Learned estimates of DFT results (not simulated directly).

Within ML-r²SCAN+U, Ca5FeGe6O18 in P-1 is found to have a mean electron mass of 0.41 electron masses.

Within ML-r²SCAN+U, CrSn4Rh3F20 (chromium tin rhodium fluoride) in P21/m is found to have a mean electron mass of 8.2 electron masses.